Estimates, from a fitted model

ML-estimated thermal conductivity [W/(m K)]:
F1 Mn1 Se3: 1.49
Ag1 La1 O1 Te1: 1.68
Ca2 Mn1 S6 W1: 1.50
TmMg3AgSe4O13: 1.42
B5 P5 Pd4: 16.5
Fe1 Ge2 Sc6: 2.87
Co0.62Ni0.38O: 10.9
As2 Mo1 S7: 2.12
MgGeAs2: 8.4
Cd8 Ge1 Sn3: 22.6
Ga₁.₄₃Sb₀.₅₇Se₀.₀₆: 8.5
Ti₅.₀₄Si₂.₄₄N₀.₀₅₂Al₀.₄₆₈: 8.8
As1 Ir1 Pd1: 12.9
Pb0.8Hg0.2S: 0.57
NaI2Cl3: 0.60
Ti0.4Zr0.6C0.961: 33.1
BaGeP2: 4.14
As1 Pd1 Se3: 2.81
Ho3AlO6: 3.95
CrSe3: 2.48
In1 La1 S4 Sr1: 1.09
Ag2 Se3: 0.67
CeMoBr₀.₅I₀.₅O₄: 2.18
Sm3Fe5O12: 4.81